Estimated by a model fitted to DFT

At the ML-predicted HSE06 level, Ge on Hf's site next to W on Hf's site in HfZrO4 in Pc (an ordered alloy) shows an association energy (positive means attraction) for (Ge_Hf–W_Hf)[+2] formed from Ge_Hf[0] + W_Hf[+2] of 0.47 eV.
According to ML-predicted HSE06, the Re–F complex (ReGa–FN) in wurtzite GaN in #186 (remark: shallow levels aren't counted) has a (+1/0) CTL above the VBM of 2.69 eV.
According to surrogate HSE06, diffusion of interstitial Ru in θ-Al2O3 in #12 (net charge 0) has a migration barrier of 0.63 eV.
According to ML-estimated HSE06, La on Hf's site next to interstitial O in monoclinic HfO2 in P21/c has an association energy (positive means attraction) for (La_Hf–O_i)[−3] formed from La_Hf[−1] + O_i[−2] of 0.17 eV.
According to ML-predicted r²SCAN, diffusion of interstitial As in diamond-cubic Si in #227 (triply positive) has a migration barrier of 1.41 eV.
According to ML-estimated HSE06, the Fe–Al complex (FeLa–AlLa) in hexagonal La2O3 (remark: shallow levels aren't counted) has a (0/−1) CTL below the CBM of 2.55 eV.
According to ML-predicted HSE06, the B–Al complex (BC–AlC) in 3C-SiC in #216 has an association energy (positive means attraction) for (Al_C–B_C)[0] formed from Al_C[+1] + B_C[−1] of 1.13 eV.
At the ML-predicted HSE06 level, the Li–Zn complex (Li_i–Zn_Ge) in quartz-type GeO2 (remark: shallow levels aren't counted) shows a (0/−1) CTL above the VBM of 1.63 eV.